Estimates, from a fitted model

For each compound: ML-estimated bulk modulus [GPa]; ML-estimated formation enthalpy [eV/atom]
BNaO6Si2, 80, -2.94
Ca0.99Sr0.01Rh2, 130, -0.40
tantalum niobium chromium telluride TaNbCr2Te8, 39, -0.41
Co2O6Sn3, 70, -1.52
tetragonal vanadium ruthenium oxide VRuO4 (#109), 240, -1.80
SrH2SeO5, 49, -1.63
gold oxide AuO, 80, -0.02
tetragonal La-Pt-In compound LaPtIn5 (#123), 72, -0.56
Bi0.1Sb1.9Te3 (R-3m), 37, -0.13
cubic Ba0.92Sn2.87Sb9.13Pd4 (#204), 75, -0.43
potassium europium hydride KEuH3, 21, -0.53
tin lead chloride Sn0.25Pb0.75Cl2, 31, -1.20
Si0.74V0.189Ti0.021O2, 53, -2.95
Fe0.998Sr0.002CO3, 120, -1.56
TlNO4, 33, -0.43
Fe1.05Te0.92S0.08, 36, -0.17
cobalt carbide CoC2, 260, 0.29
F2, 4.0, -0.22
cubic zirconium tin oxide Zr0.7Sn0.3O1.06 (#225), 130, -2.82
rubidium aluminum sulfide RbAlS2, 25, -1.57
EuGe3Ru, 80, -0.57
monoclinic BrHg2Te (#12), 23, -0.32
CaFe2O8Si2, 110, -2.66
barium samarium selenide BaSm2Se4, 53, -2.23